# Values estimated by a neural network for possibly hypothetical materials (not calculations)

compound; symmetry; method; ε″(633 nm)
Sr2PdPt4Sn3; P-4m2; ML-r2SCAN; 13.9